# Surrogate-model predictions for real and hypothetical materials

| crystal | space group | system | theory | remark | result |
|---|---|---|---|---|---|
| cubic potassium hexabromotellurate(IV) (K2TeBr6) | Fm-3m, cubic | - | ML-r2SCAN+rVV10 | - | formation energy -1.14 eV per atom |
| hexagonal aluminium (Al) | P6/mmm, hexagonal | dilute solid solution of barium | ML-DFT (r2SCAN) | - | heat of solution from its element 2.59 eV |
| Zr5As2Nb4 (2L) | - | - | ML-r2SCAN+rVV10 | this method failed a lab check | work of separation 0.416 J/m² |
| tetragonal GeO2(100)/orthorhombic Ta3N5(110) interface, coincidence cell 2 | - | - | ML-r2SCAN+rVV10 | this method failed a lab check | work of separation 1.04 J/m² |
| tetragonal ScMn2O5 (0 0 1) surface | P4/nmm, tetragonal | from the bulk band edges | ML-hybrid DFT (HSE06) | - | ionization energy 7.04 eV |
| triclinic InTl2Sb3Se9 | P-1, triclinic | In/Sb site exchange, charge: 0 | ML-r2SCAN+rVV10 | - | energy to exchange two nearby atoms 0.52 eV |
| P63/mmc Cd(0001) on P-62m Pd2Si(10-10) | - | - | ML-r2SCAN+rVV10 | this method failed a lab check | work of separation 1.96 J/m² |
| Cu(001)/Al2SiO5(101) (andalusite type) interface | - | - | ML-r2SCAN+rVV10 with HSE06 band edges | - | electron barrier 2.73 eV |
| orthorhombic barium selenate (BaSeO4) | Pnma, orthorhombic | - | ML-DFT (r2SCAN) | - | mean lattice thermal conductivity with one isotope of each element at 300 K by the Boltzmann equation in r2SCAN 0.83 W/(m K) |
| triclinic InSb3O9 | P-1, triclinic | - | ML-DFT (r2SCAN) | - | static dielectric constant 11.5 |
| amorphous silicon-carbon-oxygen-hydrogen (18 at.% Si, 51 at.% C, 12 at.% O and 19 at.% H, mass density 2.348 g cm⁻³) | - | - | ML-r2SCAN+rVV10 | a learned potential made the glass | formation energy -0.25 eV/atom |
| Li3GaBi2 | Ibam | - | ML-DFT (r2SCAN) | without LO-TO splitting | highest zone-center phonon 313 cm⁻¹ |
| triclinic W4Sc2YLaN12 | P-1, triclinic | yttrium-site titanium (Ti_Y), under the most favorable growth conditions for the defect | ML-r2SCAN with HSE06 band edges | further charges may be stable | formation energy with Fermi level in mid gap 0.99 eV |
| rhombohedral CdCaF4 | R-3m, rhombohedral | - | ML-HSE06+D3 | - | estimated band gap 6.81 eV |
| crystalline VC/amorphous Al2O3 interface | - | - | ML-DFT (r2SCAN) | a learned potential made the glass; this method failed a lab check | effective work function 4.43 eV |
| tetragonal Co2BaGeP (2 1 1) surface | I4mm, tetragonal | - | ML-DFT (r2SCAN) | - | surface energy 0.98 J/m² |